Machine-learning estimates, not calculations

[surrogate r2SCAN+rVV10] Ra(110) [Im-3m] with a NbRu(101) [P4/mmm] overlayer: work of separation = 1.71 J/m²